Please note that all values here are machine-learned estimates of the indicated method's results, not actual calculations or measurements. Some random noise has been added.

Entry for an extra Ti atom between lattice sites paired with substitutional Cu at nearest-neighbour distance in Ge (Fd-3m): ML-predicted HSE06 association energy (energy released on pairing, with all species neutral) = 2.3 eV.
The complex binding energy (sum of the two neutral formation energies minus that of the neutral pair) that ML-predicted HSE06 assigns to the nearest-neighbour pair of the Pd_Si substitutional defect and the Au interstitial in Si (Fd-3m) is 2.4 eV.
For the neutral-pair binding energy (positive when the pair is more stable than its separate neutral parts) for the Ca_Ge substitutional defect next to Br on the Si sublattice in SiGe, ordered as zinc blende (the real alloy is random), the ML-predicted HSE06 value is 3.4 eV.
Method: ML-predicted HSE06; property: neutral-pair binding energy (positive when the pair is more stable than its separate neutral parts); structure: the W_i defect next to the Zr interstitial in silicon; value: 1.1 eV.
ML-predicted HSE06 predicts the pair binding energy for a pair of adjacent defects in SiGe (F-43m) comprising a single H interstitial and the Mg_Si substitutional defect (remark: all defects neutral) to be 2.0 eV.
Result for a vacant site bordered by one As and one Se in substitutional positions in silicon, ML-predicted HSE06 level, vacancy-dopant cluster binding energy (amount by which the neutral cluster lies below all its isolated neutral parts): 4.65 eV.
The ML-predicted HSE06 data give the incremental binding energy (separate cluster and interstitial minus the combined complex, all neutral) for the defect in germanium made by adding an extra Cr atom between lattice sites to a cluster of two In substituted next to a vacancy as 1.8 eV.
Evaluating the attachment energy (one extra neutral interstitial joining a neutral cluster, positive if bound) for a single Li interstitial bound to a cluster of three Be substituted next to a vacancy in germanium with ML-predicted HSE06 gives 1.63 eV.
For a complex of substitutional Al on the Si site and B at an interstitial site at nearest-neighbour separation in SiGe (F-43m), we find the ML-predicted HSE06 binding energy (cost of moving the two defects far apart, all species neutral) to be 1.7 eV.
Checked the ML-predicted HSE06 interstitial trapping energy for an extra Cr atom between lattice sites held at a single Te3V defect in silicon (remark: all defects neutral) and got 1.4 eV.
In the ML-predicted HSE06 description of a vacancy whose nearest neighbours include one Ga and two Zn in germanium, the cluster binding energy (isolated neutral vacancy and dopants minus the neutral cluster) is 2.7 eV.
For the Na interstitial with one Ga atom in place of a host Si atom as its nearest neighbour in silicon (remark: all defects neutral), the defect-defect binding energy expected from ML-predicted HSE06 is about 1.7 eV.
For a single Br atom replacing Si and a single vacancy in adjacent positions in the Si lattice, the ML-predicted HSE06 pairing energy (isolated neutral defects minus neutral pair, positive if bound) is 2.6 eV.
For a system consisting of a defect pair in Si (Fd-3m) with Cl at a site normally held by Si next to substitutional Bi, the ML-predicted HSE06 defect binding energy (pair and separate parts all uncharged, positive means bound) is about 1.40 eV.
The neutral-interstitial binding energy for one vanadium atom in an interstitial position added to a cluster of two Sb substituted next to a vacancy in Si (Fd-3m), according to ML-predicted HSE06, is 2.2 eV.
For the Ag interstitial as a nearest neighbour of substitutional Y on the Si site in SiGe, ordered as zinc blende (the real alloy is random), ML-predicted HSE06 gives the neutral-state binding energy as 2.81 eV.
According to ML-predicted HSE06, the capture energy (drop in energy on adding one neutral interstitial to the neutral cluster) for a monovacancy with one Se substituted in its first shell in silicon after capturing S at an interstitial site equals 4.6 eV.
